Within ML-r²SCAN with HSE06's shift, amorphous Te9As61S30 (remark: a learned potential made the glass; this method failed a lab check) is found to have a predicted Tauc optical gap of 1.14 eV.

Within ML-r²SCAN with HSE06 band edges, Ru on N's site in Si2(CN2)N2 (Aea2) (remark: further charges may be stable) is found to have a (-1/0) thermodynamic transition level above the valence band edge of 3.57 eV.

Within ML-r²SCAN+rVV10, β-Li3Sb(111) with a rhombohedral RbLaS2(0001) overlayer (remark: this method failed a lab check) is found to have a work of separation of 0.58 J/m2.

Within ML-r²SCAN, Hf2Nb2ReC4 (P1) is found to have an electron-phonon resistivity at 300 K of 48 micro-ohm cm.

Interstitial Na in Y3Ga5O12 (Ia-3d) was studied in an ML model of the study of a defect (r²SCAN, against HSE06's band edges, with one trapped carrier's self-interaction removed) (remark: further charges may be stable), where its defect formation energy for a midgap Fermi level, minimized over the allowed atomic chemical potentials equals 2.14 eV.

Within ML-r²SCAN, the (1 1 0) surface plane of orthorhombic Ti-Ga-Al compound Ti$_3$Ga$_2$Al$_3$ (#47) is found to have a vacuum work function of 4.19 eV.

Si$_{0.72}$Y$_{0.28}$O$_{1.01}$N$_{0.57}$ glass was studied in an ML model of a learned potential, where its specific mass equals 3.45 g/cm^3.

The (1 0 1) surface plane of orthorhombic chromium titanium oxide CrTiO$_5$ (#62) was studied in ML-r²SCAN, where its surface formation energy equals 0.40 J/m2.

Within ML-r²SCAN, the (Te_Se + Se_Te) defect complex in monoclinic Sc$_2$Se$_2$Te (#12) (charge: 0) is found to have a formation energy of a pair of neighbouring anti-site defects of 0.14 eV.

Within ML-r²SCAN+rVV10, tetragonal strontium gold tin phosphide Sr$_2$Au$_4$SnP$_3$ (#115) is found to have a formation energy from the elements of -0.56 eV per atom.

Within ML-r²SCAN, a neutral O vacancy in La3As2O7Br (P42/mnm) (O-rich) is found to have a defect formation enthalpy ΔH$_f$ of 4.11 eV.

Within ML-r²SCAN, the (0 0 1) surface plane of monoclinic ordered BaSn$_{0.5}$Si$_{0.5}$As$_2$ (#15) is found to have an E$_{vac}$ − E$_{VBM}$ of 4.01 eV.

Within ML-r²SCAN, hexagonal ordered SrSn$_{1.75}$Ge$_{5.25}$P$_{10}$ (#187) is found to have an ε(0) of 17.5.

amorphous Se43La29Ti28 oxynitride with 39% N was studied in ML-r²SCAN (remark: a learned potential made the glass), where its predicted band gap including tail states equals 2.12 eV.

tetragonal cesium magnesium fluoride Cs$_3$Mg$_2$F$_7$ (#139) was studied in ML-r²SCAN and HSE06, where its ε(0) equals 7.0.

Within ML-r²SCAN, Sr5HIN8 (P321) is found to have a bulk modulus of 54 GPa.

Within an ML model of a learned potential, As$_{85}$Sb$_{15}$ glass is found to have a specific mass of 4.95 g/cm^3.

Se on Ga's site in Ba2Ga2Se5 (Pbca) was studied in ML-HSE (remark: further charges may be stable), where its (0/+1) thermodynamic transition level above the valence band edge equals 0.95 eV.

Within ML-r²SCAN+rVV10 with HSE06 band edges, a F$_{Te}$ center in tetragonal calcium aluminum telluride CaAl$_2$Te$_4$ (#125) (remark: further charges may be stable) is found to have a (0/+1) thermodynamic transition level above the valence band edge of 1.73 eV.

triclinic manganese selenide Mn$_2$Se$_3$ (#2) was studied in ML-r²SCAN, where its ω$_p$ equals 1.47 eV.

Within ML-r²SCAN with HSE06 band edges, O vacancy in Na5P3NO12 (C2/c) (in the growth that favours it most) (remark: further charges may be stable) is found to have a defect formation enthalpy with the Fermi energy at midgap of 0.99 eV.

Within ML-r²SCAN+rVV10 with HSE06 band edges, the Pb(111)–rock salt-type KBr(110) interface is found to have a Schottky barrier to the conduction band of 2.38 eV.

orthorhombic MgHg$_2$TeSe$_2$ (#36) was studied in ML-HSE06 + SOC, where its valence-band hole effective mass equals 0.82 m0.

Within ML-r²SCAN and r²SCAN+rVV10, rhombohedral Rh$_3$AsSe$_7$ (#146) is found to have an optical dielectric constant of 19.7.